Within ML-DFT (PBEsol), GaAu (space group No. 221) is found to have a formation energy of -0.08 eV/atom. Within ML-DFT (r2SCAN), Y4NiSe3 (space group Cmmm) is found to have a formation energy of -1.61 eV/atom. In₂Y₃Te₃S₂ (space group No. 25) was studied in ML-r2SCAN+rVV10, where its formation energy equals -1.49 eV/atom. Within ML-DFT (r2SCAN), In₄Ni₄La₃ (space group No. 71) is found to have a formation energy of -0.42 eV/atom. Within ML-DFT (r2SCAN), CuLuSrSeS₂ (space group No. 63) is found to have a formation energy of -1.86 eV/atom. Pt₄NiCo₅ (space group No. 47) was studied in ML-DFT (r2SCAN), where its formation energy equals -0.11 eV/atom. Zn2CrBr6 (space group P42/mnm) was studied in ML-DFT (r2SCAN), where its formation energy equals -0.94 eV/atom. Within ML-DFT (r2SCAN), SrRa₂K₂O₄ (space group No. 8) is found to have a formation energy of -2.13 eV/atom. Within ML-r2SCAN+U, WHfCa₂O₆ (space group No. 11) is found to have a formation energy of -3.15 eV/atom. Within ML-DFT (r2SCAN), LuCsF₄ (space group No. 51) is found to have a formation energy of -3.90 eV/atom. Pd₇NiSr₂Ba₁₄ (space group No. 123) was studied in ML-r2SCAN+rVV10, where its formation energy equals -0.32 eV/atom. Within ML-DFT (r2SCAN), Au₄PdMn₇Nd₇ (space group No. 71) is found to have a formation energy of -0.44 eV/atom. Within ML-DFT (r2SCAN), Al₃In₃SiS₈ (space group No. 2) is found to have a formation energy of -0.90 eV/atom. La3SbO6 (space group R-3) was studied in ML-r2SCAN+rVV10, where its formation energy equals -3.10 eV/atom. Within ML-DFT (r2SCAN), W2F9Pd (space group P4/mmm) is found to have a formation energy of -2.31 eV/atom. Dy₂TeS₂ (space group No. 71) was studied in ML-DFT (r2SCAN), where its formation energy equals -2.17 eV/atom.